# Properties predicted by machine learning for materials that may not exist

## CPSe (No. 60)
ML-r²SCAN+rVV10 shifted to the HSE06 gap results
estimated excess of the optical onset over the energy gap: 0.23 eV

## La2Te3 (C2/m)
ML-r²SCAN+rVV10 shifted to the HSE06 gap results
estimated excess of the optical onset over the energy gap: 0.57 eV

## C12H12Cl2SnN2 (No. 2)
ML-r²SCAN+rVV10 shifted to the HSE06 gap results
estimated excess of the optical onset over the energy gap: 0.07 eV

## K8Sr9Ca3Br32 (No. 12)
ML-r²SCAN shifted to the HSE06 gap results
estimated excess of the optical onset over the energy gap: 0.12 eV

## C19H21NO3 (No. 1)
ML-r²SCAN+rVV10 shifted to the HSE06 gap results
estimated excess of the optical onset over the energy gap: 0.05 eV

## TlSc31O32(O2)16 (Cm)
ML-r²SCAN shifted to the HSE06 gap results
estimated excess of the optical onset over the energy gap: 0.13 eV

## LaBiSnS5 (No. 55)
ML-r²SCAN+rVV10 shifted to the HSE06 gap results
estimated excess of the optical onset over the energy gap: 0.56 eV

## CrTcF6 (C2/m)
ML-r²SCAN+U shifted to the HSE06 gap results
estimated excess of the optical onset over the energy gap: 0.16 eV

## Re(PO4)F (P-1)
ML-r²SCAN+U shifted to the HSE06 gap results
estimated excess of the optical onset over the energy gap: 0.12 eV

## Ba2CoTeO6 (No. 225)
ML-r²SCAN+U shifted to the HSE06 gap results
estimated excess of the optical onset over the energy gap: 0.84 eV

## CaLa2S4 (I-42d)
ML-r²SCAN+rVV10 shifted to the HSE06 gap results
estimated excess of the optical onset over the energy gap: 0.23 eV

## Sr3InTaO7 (I4mm)
ML-r²SCAN+U shifted to the HSE06 gap results
estimated excess of the optical onset over the energy gap: 1.07 eV